Mg3Ru3O11 (Pn-3) by ML-r²SCAN -> absolute spin polarisation at the Fermi level 6.8 %